Machine-learning estimates for real and hypothetical materials (not first-principles results)

Calculations on hexagonal Ni3N(0001) grown on double perovskite Ca3WO6(001) with ML-r2SCAN+rVV10 (remark: this method failed a lab check) yield a work of separation of 1.69 J m-2.
Calculations on cubic SrF2(110) grown on tetragonal Ca2ZnN2(001) with ML-r2SCAN+rVV10 (remark: this method failed a lab check) yield a work of separation of 0.77 J m-2.
With ML-r2SCAN+rVV10, we obtain for P42/nmc ZrO2(100) on Pa-3 MgTe2(110), fit 2 (remark: this method failed a lab check) a work of separation of 0.99 J m-2.
Calculations on MAX-phase Ti2AlN(0001) grown on antifluorite Be2C(111) with ML-r2SCAN+rVV10 (remark: this method failed a lab check) yield a work of separation of 2.47 J m-2.